crystal; symmetry; case; method; remark; result
AlOBr homobilayer; -; -; ML-r2SCAN+rVV10; this method failed a lab check; separation work 0.224 J m⁻²
amorphous Mg38Ti27Ta25Sb10 oxide; -; -; ML-r2SCAN; a learned potential made the glass; energy of formation -2.82 eV atom⁻¹
AuCu/silicon(100); -; -; ML-r2SCAN with HSE06 band edges; this method failed a lab check; n-type barrier height 0.62 eV
Al5Ag5Ca2(001) surface; #47; -; ML-r2SCAN; -; vacuum work function 3.81 eV
Fr6Ge12S14O7; #2; -; ML-HSE06; -; estimated VBM–CBM gap 3.33 eV
InCuO4; #63; neutral vacancy on the oxygen sublattice (V_O), O-rich; ML-r2SCAN+U; -; energy of formation 0.35 eV
Bi2AlPd(10-10) surface; #164; -; ML-r2SCAN; -; surface energy γ 0.53 J m⁻²
aluminum(110) (Fm-3m) deposited on indium nitride (10-10) (P6_3mc); -; -; ML-r2SCAN+rVV10 with HSE06 band edges; this method failed a lab check; n-type barrier height -0.83 eV